ML estimates for possibly hypothetical materials (not calculations):

Crystal; Space group; Method; Plasma frequency [eV]
YNiAuZn2; P4/nmm; ML-r²SCAN; 5.08
La2MnNi2; Immm; ML-r²SCAN; 2.75